## hexagonal Sc5C3N in P63/mmc, No. 194
ML-r2SCAN results
mean linear thermal expansion at 300 K: 8.5 ppm/K